Estimated by a model fitted to DFT

1. Sr(111) bonded to ilmenite-structured MgTiO3(10−14): ML-r²SCAN+rVV10 (remark: this method failed a lab check: a work of adhesion's change between two substrates) interface separation energy 1.12 J/m2
2. Cu(111) bonded to FeB-structured ZrSi(111): ML-r²SCAN+rVV10 (remark: this method has passed no lab check, and failed one on pairs that react) interface separation energy 2.83 J/m2
3. Rh(111) bonded to MnP-structured NiSi(111): ML-r²SCAN+rVV10 (remark: this method has passed no lab check, and failed one on pairs that react) interface separation energy 4.7 J/m2
4. Fe3Al(100) covered by MgCu2(111): ML-r²SCAN+rVV10 work of separation per unit area 3.32 J/m2